Values estimated by a neural network:

When Rb2Ge2S5 [#15] is calculated with ML-r2SCAN, the polaron-renormalized hole effective mass is 7.3 m_e.
We ran ML-r2SCAN on BOBr [P4/nmm] and found that its polaron-renormalized hole effective mass is 2.69 m_e.